Surrogate-model predictions

monoclinic HfO2 in P21/c, S_O substitutional defect with the Mn-on-Hf substitution as its nearest neighbour | ML-estimated HSE06 | binding energy associated with Mn_Hf(0) + S_O(+4) → Mn_Hf–S_O(+4) 1.96 eV
anatase TiO2, interstitial Li next to interstitial Ti | estimated HSE06 | E_B (neutral) -0.09 eV
ZnTe in F-43m, first-neighbour pair formed by the Te vacancy and B on the Zn sublattice | surrogate HSE06 | energy released by the reaction B_Zn(+1) + v_Te(+2) → B_Zn–v_Te(+3) -0.59 eV
3C-SiC, substitutional C on the Si sublattice paired with Te on the C site | ML-predicted HSE06 | complex binding energy, C_Si(0) + Te_C(+2) → C_Si–Te_C(+2) 1.23 eV
α-quartz SiO2, single Cu interstitial adjacent to substitutional Na on the Si site | ML-predicted HSE06 | complex binding energy, Na_Si(-3) + Cu_i(+1) → Na_Si–Cu_i(-2) 3.42 eV
bixbyite In2O3, nearest-neighbour pair of Ti occupying one In site and one As atom in place of a host O atom | ML-estimated HSE06 | Fermi-level-dependent binding energy at mid-gap -0.3 eV
monoclinic ZrO2, Y replacing a Zr atom beside substitutional Mg on the Zr sublattice | estimated HSE06 | charge-conserving binding energy for Mg_Zr(+1) + Y_Zr(0) → Mg_Zr–Y_Zr(+1) 0.9 eV
zinc-blende GaAs, F_As-Cr_i complex | surrogate HSE06 | binding energy associated with F_As(0) + Cr_i(0) + e⁻ → F_As–Cr_i(-1) 1.42 eV
bixbyite Y2O3, N atom occupying an O site next to a Na_Y substitution | ML-HSE06 | binding energy for E_F pinned at mid-gap -0.19 eV
A-La2O3, C at an O site paired with Hf replacing a La atom | ML-predicted HSE06 | binding energy with pair and constituents neutral 2.58 eV
c-BAs, nearest-neighbor pair of a V_B vacancy and a Cd atom occupying a B site | ML-HSE06 | complex binding energy with E_F at the conduction band's bottom -0.2 eV
zinc-blende SiGe in F-43m, As on Si's site next to Mg on Si's site, an ordered alloy | ML-predicted HSE06 | binding energy (positive if they attract) (Fermi level at mid-gap) 0.63 eV
wurtzite AlN, Ca_Al-Fe_Al pair | ML-HSE06 | charge-neutral pair binding energy 0.44 eV
rock-salt MgO, Fe_Mg-Ga_Mg pair | estimated HSE06 | binding energy for E_F pinned at the conduction band's bottom 0.01 eV
zinc-blende GaP, nearest-neighbour configuration of the F_P substitutional defect and an extra Mn atom between lattice sites | ML-estimated HSE06 | neutral binding energy 1.25 eV
wurtzite ZnO in P63mc, complex of nitrogen on the oxygen site and zirconium in place of one zinc atom | ML-HSE06 | pair binding energy (N_O(0) + Zr_Zn(+2) → N_O–Zr_Zn(+2)) 0.13 eV
α-Al2O3, Fe_Al-Ni_i pair | ML-HSE06 | complex binding energy for total charge +1 0.65 eV
monoclinic Ga2O3, first-neighbour pair formed by Ti on the Ga sublattice and Fe on the Ga sublattice | ML-predicted HSE06 | energy released by the reaction Fe_Ga(0) + Ti_Ga(+1) → Fe_Ga–Ti_Ga(+1) 0.05 eV
hafnon, HfSiO4, Be on Si's site next to Cd on Si's site | ML-HSE06 | binding energy of the +2 complex 0.98 eV
c-Si, nearest-neighbor pair of Sn at a Si site and an Ag_Si substitution | surrogate HSE06 | stabilization energy of the pair in Ag_Si(0) + Sn_Si(0) → Ag_Si–Sn_Si(0) 0.29 eV
antiferrodistortive SrTiO3, empty Ti lattice site with a single Ga atom replacing Sr as its nearest neighbour | estimated HSE06 | complex binding energy with E_F at the conduction band's bottom 0.06 eV
germanium, one Li atom in an interstitial position paired with the As_Ge substitutional defect at nearest-neighbour distance | ML-predicted HSE06 | stabilization energy of the pair in As_Ge(+1) + Li_i(+1) + 2 e⁻ → As_Ge–Li_i(0) 0.05 eV
rutile SnO2 in P42/mnm, substitutional N on the O sublattice paired with a Re atom occupying a Sn site | surrogate HSE06 | binding energy associated with N_O(0) + Re_Sn(+1) → N_O–Re_Sn(+1) 1.38 eV
crystalline InGaZnO4, with Ga and Zn ordered in rows, complex of lanthanum at a gallium site and a hydrogen atom at an interstitial site | ML-estimated HSE06 | binding energy (Fermi level at mid-gap) 0.28 eV